Learned estimates of DFT results for possibly hypothetical materials (not simulated directly)

ML-r2SCAN gives the interface between crystalline Mg3Mo and amorphous Al2O3 (remark: a learned potential made the glass; this method failed a lab check) an EWF of 3.45 eV.

ML-r2SCAN gives Sc3Zr2Co2 (C2/m) a Drude plasma energy ħΩ_p of 2.21 eV.